Predictions of a model fitted to DFT for real and hypothetical materials.

Task: estimate the ML-r2SCAN result for LaCa₃Hf₂ (space group P4/mmm, tetragonal).
Answer: density of electronic states at ε_F 0.91 per eV per atom

Task: estimate the ML-r2SCAN result for Pd₇ZnAu₂ (space group I4/mmm, tetragonal).
Answer: density of electronic states at ε_F 0.87 per eV per atom

Q: What does ML-r2SCAN+U+rVV10 give for Cs2TlCaBr6 (space group Fm-3m)?
A: The density of electronic states at ε_F is 0.233 per eV per atom.

Q: What does ML-r2SCAN give for Ta₂Ru₃Pt₄ (space group C2/m, monoclinic)?
A: The density of electronic states at ε_F is 0.75 per eV per atom.